Co3RhIrPt (R3)
functional: ML-DFT-r2SCAN
Drude plasma energy (maximum over directions): 4.65 eV

Cu2Ga3IrY3 (No. 189)
functional: ML-DFT-r2SCAN
Drude plasma energy (maximum over directions): 4.34 eV